Machine-learning estimates, not calculations

[ML-HSE06 hybrid DFT] β-Si3N4 (P63/m), Zn_Si–Be_i complex: complex binding energy (energy released on pairing) for Zn_Si[−] + Be_i[2+] → (Zn_Si–Be_i)[+] = 2.21 eV
[ML-estimated HSE06 hybrid DFT] 2H-AlN, Y_Al–C_i complex (remark: shallow levels aren't counted): (2−/−) double acceptor level above the valence band = 3.83 eV
[ML-estimated HSE06 hybrid DFT] diamond cubic Si (Fd-3m), Fe interstitial adjacent to a vanadium interstitial: complex binding energy (energy released on pairing) for neutral pair from neutral constituents = 0.74 eV
[estimated HSE06 hybrid DFT] monoclinic HfO2 (P21/c), Nb on Hf's site next to Ta on Hf's site: complex binding energy (energy released on pairing) for Nb_Hf[−] + Ta_Hf[+] → (Nb_Hf–Ta_Hf)[0] = 0.33 eV
[surrogate HSE06 hybrid DFT] 4H-SiC, As_C–Sc_Si complex: complex binding energy (energy released on pairing) for neutral pair from neutral constituents = 3.24 eV
[ML-predicted HSE06 hybrid DFT] baddeleyite (ZrO2), Li_i–O_i complex: complex binding energy (energy released on pairing) for neutral pair from neutral constituents = 2.69 eV
[surrogate r2SCAN meta-GGA] As1 B1 (F-43m), Mn hopping between interstitial positions, zinc-blende, 2+ charge state: migration barrier = 1.87 eV
[ML-predicted HSE06 hybrid DFT] hexagonal La2O3 (P-3m1), W_La–F_i complex (remark: shallow levels aren't counted): (2−/−) double acceptor level above the valence band = 4.6 eV